Learned estimates of DFT results for materials that may not exist (not simulated directly):

LuMg(100)/Ga₂AsP(100) [zincblende (110)] interface by ML-r2SCAN+rVV10 with HSE06 band edges (remark: this method failed a lab check) => electron barrier 1.02 eV
TiRu–InP(100) interface by ML-r²SCAN => interface energy 0.58 J/m²